Within ML-r²SCAN+rVV10 with HSE06 band edges, monolayer MoSi<sub>2</sub>N<sub>4</sub> in contact with VS<sub>2</sub> (remark: this method failed a lab check) is found to have a Schottky barrier height for electrons of 1.9 eV.